ML estimates for known or invented materials (not first-principles results)

zirconium nitride (100) contact to single-layer tungsten disulfide by ML-r²SCAN+rVV10 -> rigid work of separation 1.05 J m⁻²
molybdenum (110) contact to single-layer hafnium disulfide by ML-r²SCAN+rVV10 -> rigid work of separation 2.07 J m⁻²
nickel disilicide (111) contact to single-layer WSSe (S side down) by ML-r²SCAN+rVV10 -> rigid work of separation 0.35 J m⁻²
monolayer PdSe2 on HfN(100) by ML-r²SCAN+rVV10 -> rigid work of separation 3.71 J m⁻²
monolayer PdS2 on Tl(10-10) by ML-r²SCAN+rVV10 -> rigid work of separation 0.47 J m⁻²
zirconium nitride (100) contact to single-layer molybdenum diselenide by ML-r²SCAN+rVV10 -> rigid work of separation 1.13 J m⁻²
copper (111) contact to single-layer gallium(II) sulfide by ML-r²SCAN+rVV10 -> rigid work of separation 0.61 J m⁻²
thallium (0001) contact to single-layer WSSe (S side down) by ML-r²SCAN+rVV10 -> rigid work of separation 0.45 J m⁻²
titanium nitride (100) contact to single-layer hafnium diselenide by ML-r²SCAN+rVV10 -> rigid work of separation 0.90 J m⁻²
palladium ditelluride contact to single-layer platinum diselenide by ML-r²SCAN+rVV10 -> rigid work of separation 0.31 J m⁻²
molybdenum disilicide (110) contact to single-layer palladium disulfide by ML-r²SCAN+rVV10 -> rigid work of separation 1.56 J m⁻²
antimony (0001) contact to single-layer WSSe (Se side down) by ML-r²SCAN+rVV10 -> rigid work of separation 0.25 J m⁻²
copper (100) contact to single-layer germanium selenide by ML-r²SCAN+rVV10 -> rigid work of separation 1.34 J m⁻²
gold (111) contact to single-layer molybdenum ditelluride by ML-r²SCAN+rVV10 -> rigid work of separation 0.77 J m⁻²
antimony (01-12) contact to single-layer hafnium disulfide by ML-r²SCAN+rVV10 -> rigid work of separation 0.34 J m⁻²
aluminum (110) contact to single-layer tin diselenide by ML-r²SCAN+rVV10 -> rigid work of separation 5.99 J m⁻²
ruthenium (0001) contact to single-layer gallium selenide by ML-r²SCAN+rVV10 -> rigid work of separation 1.14 J m⁻²
arsenic (0001) contact to single-layer tin monoxide by ML-r²SCAN+rVV10 -> rigid work of separation 0.22 J m⁻²
iridium ditelluride contact to single-layer WSSe (S side down) by ML-r²SCAN+rVV10 -> rigid work of separation 0.31 J m⁻²
palladium (111) contact to single-layer titanium trisulfide by ML-r²SCAN+rVV10 -> rigid work of separation 1.71 J m⁻²
iridium (100) contact to single-layer tin monoxide by ML-r²SCAN+rVV10 -> rigid work of separation 2.82 J m⁻²
ruthenium aluminide (110) contact to single-layer indium monoselenide by ML-r²SCAN+rVV10 -> rigid work of separation 2.50 J m⁻²
iridium (111) contact to single-layer platinum disulfide by ML-r²SCAN+rVV10 -> rigid work of separation 1.78 J m⁻²
monolayer HfSe2 on Ru(10-11) by ML-r²SCAN+rVV10 -> rigid work of separation 1.45 J m⁻²
yttrium (0001) contact to single-layer MoSSe (S side down) by ML-r²SCAN+rVV10 -> rigid work of separation 2.52 J m⁻²
rhodium (111) contact to single-layer gallium selenide by ML-r²SCAN+rVV10 -> rigid work of separation 1.15 J m⁻²
purple plague (111) contact to single-layer palladium disulfide by ML-r²SCAN+rVV10 -> rigid work of separation 1.42 J m⁻²
rhodium ditelluride contact to single-layer tin monoxide by ML-r²SCAN+rVV10 -> rigid work of separation 0.33 J m⁻²
monolayer WSi2N4 on Mo(111) by ML-r²SCAN+rVV10 -> rigid work of separation 0.47 J m⁻²
niobium carbide (100) contact to single-layer hafnium disulfide by ML-r²SCAN+rVV10 -> rigid work of separation 0.94 J m⁻²
monolayer SnO on Au(110) by ML-r²SCAN+rVV10 -> rigid work of separation 1.25 J m⁻²
Ta2Se contact to single-layer h-BN by ML-r²SCAN+rVV10 -> rigid work of separation 0.30 J m⁻²